| compound | space group | method | remark | result |
|---|---|---|---|---|
| Cs10Ge4MoS16 | Cm | ML-r²SCANh | - | electronic permittivity 3.44 |
| LiNiRhF6 | #102 | ML-r²SCAN+U | without LO-TO splitting | highest zone-center phonon frequency 587 cm⁻¹ |
| Sr8Bi3AuO16 | #25 | ML-r²SCAN | without LO-TO splitting | highest zone-center phonon frequency 621 cm⁻¹ |
| CaMg7Sb16O48 | #2 | ML-r²SCAN | - | mean electron effective mass 0.36 electron masses |
| Mn3Fe4Ge4 | #71 | ML-r²SCAN | - | formation energy -0.08 eV per atom |
| SrCrCdBr6 | P312 | ML-r²SCAN+U and HSE06 | - | static dielectric constant 7.1 |
| (001) Ba2LaNb3O11 surface | #71 | ML-r²SCAN | - | ionization potential 6.00 eV |
| WSi/a-ZrO2, with 7 O/nm² at the interface | - | ML-r²SCAN | a learned potential made the glass | unrelaxed work of separation 2.66 J/m² |